yttrium indium oxide–potassium niobate heterointerface, (001) orientation, at the in-plane lattice constant of PbTiO$_{3}$ by an ML model of a dielectric-dependent hybrid with spin–orbit coupling (remark: this method failed a lab check) -> electron barrier from the first layer into the second -2.09 eV
β-Ga$_{2}$O$_{3}$–β-Al$_{0.75}$In$_{0.5}$Ga$_{0.75}$O$_{3}$ heterointerface, (001) orientation, at the in-plane lattice constant of β-AlIn$_{0.5}$Ga$_{0.5}$O$_{3}$ by an ML model of a dielectric-dependent hybrid with spin–orbit coupling (remark: this method failed a lab check) -> electron barrier from the first layer into the second 0.12 eV
β-Al0.75Ga1.25O3/β-AlIn0.5Ga0.5O3 on β-Al0.5In0.25Ga1.25O3(010) by an ML model of a dielectric-dependent hybrid with spin–orbit coupling (remark: this method failed a lab check) -> electron barrier from the first layer into the second -0.70 eV
β-Al$_{0.5}$In$_{0.25}$Ga$_{1.25}$O$_{3}$–β-(Al$_{x}$Ga$_{1-x}$)$_{2}$O$_{3}$ (x = 0.75) heterointerface, (001) orientation, at the in-plane lattice constant of β-Ga$_{2}$O$_{3}$ by an ML model of a dielectric-dependent hybrid with spin–orbit coupling (remark: this method failed a lab check) -> electron barrier from the first layer into the second 1.07 eV
AgNbO3/KTaO3 on LaScO3(001) by an ML model of a dielectric-dependent hybrid with spin–orbit coupling (remark: this method failed a lab check) -> electron barrier from the first layer into the second 0.66 eV
β-Al$_{1.25}$In$_{0.5}$Ga$_{0.25}$O$_{3}$–β-(Al$_{x}$Ga$_{1-x}$)$_{2}$O$_{3}$ (x = 0.25) heterointerface, (010) orientation, at the in-plane lattice constant of β-Al$_{0.25}$Ga$_{1.75}$O$_{3}$ by an ML model of a dielectric-dependent hybrid with spin–orbit coupling (remark: this method failed a lab check) -> electron barrier from the first layer into the second 0.12 eV
BaHf0.75Ti0.25O3/Sr0.5Pb0.5HfO3 on Ba0.5Pb0.5HfO3(001) by an ML model of a dielectric-dependent hybrid with spin–orbit coupling (remark: this method failed a lab check) -> electron barrier from the first layer into the second 0.85 eV
β-Al$_{1.25}$In$_{0.25}$Ga$_{0.5}$O$_{3}$–β-(Al$_{x}$Ga$_{1-x}$)$_{2}$O$_{3}$ (x = 0.25) heterointerface, ($\bar{2}$01) orientation, at the in-plane lattice constant of β-Al$_{1.5}$In$_{0.5}$O$_{3}$ by an ML model of a dielectric-dependent hybrid with spin–orbit coupling (remark: this method failed a lab check) -> electron barrier from the first layer into the second -0.45 eV